ML-DFT (r2SCAN) predicts that the (011) surface of LiGdTi2O6 [P21/c] has an ionization potential of 6.5 eV.